Machine-learning estimates, not calculations

[ML-estimated r2SCAN+rVV10] LaYO3(110) (Pnma) with a BaPbO3(110) (Imma) overlayer: interfacial work of separation = 2.69 J m⁻²
[ML-estimated r2SCAN+rVV10] Gd2O3(110) (Ia-3) with an IrSi(101) (Pnma) overlayer (remark: this method failed a lab check: work of separation): interfacial work of separation = 1.54 J m⁻²
[ML-estimated r2SCAN+rVV10] LaPt2(111) (Fd-3m) with a Pd(100) (Fm-3m) overlayer: interfacial work of separation = 3.95 J m⁻²
[ML-estimated r2SCAN+rVV10] PdGe(011) (Pnma) with a Ru2Si(100) (Pnma) overlayer: interfacial work of separation = 3.47 J m⁻²